Estimates, from a fitted model

Table. ML-estimated band gap [eV].
CsNbTe2O7: 3.70
CoTa1.9Nb0.1O5.85N0.1: 2.99
potassium tantalum niobium sulfide (K6Ta0.41Nb3.59S25): 1.95
niobium iron osmium antimonide (NbFe0.9Os0.1Sb): 0.54
scandium bismuth iodide (ScBi3I12): 1.75
Na2In2SiSe6: 2.64
sodium zinc sulfide (Na2ZnS2): 3.56
Rb0.8K0.2YS2: 3.95
Na0.9Li0.1Se2: 1.77
zinc bismuth neodymium oxide (ZnBi1.9Nd0.1O6): 1.78
HfGeSe4: 1.27
lanthanum titanium nickel oxide (LaTi0.23Ni0.77O3): 1.76
MgC0.3Si0.7O3: 7.64
BiP3(NiSe4)3: 1.05
Ga0.47Ag4.53S6Te: 1.44
Cr1.96Se2.55Mo0.45: 1.06
Sn2SbS1.9Se0.1I3: 1.60
Cd3NF3: 2.98
K0.9Tl2.1Cr2P3S12: 1.63
sodium tin selenide (Na2Sn2Se5): 1.99
strontium cobalt oxide (SrCoO2): 2.09
NaAgBeSiTe4: 1.57
NaLa2NbO6: 3.98
lithium cobalt selenide (Li6CoSe4): 2.23